A fitted model's guesses (not simulated directly).

Calculations on AlScTe6 [Amm2] with ML-r2SCAN+rVV10 yield an elastic modulus of 39.5 GPa.

With ML-r²SCAN, we obtain for Ge5Pt3Sr4 [P-6m2] a reflectivity (550 nm) of 47.9 %.

With ML-r²SCAN, we obtain for Y2Zn2Sn [P4/mbm] a stiffness coefficient c66 of 50.5 GPa.

With ML-r²SCAN, we obtain for Mn2Ni3 [I4/mmm] an interband imaginary permittivity ε″ at 3 eV of 16.5.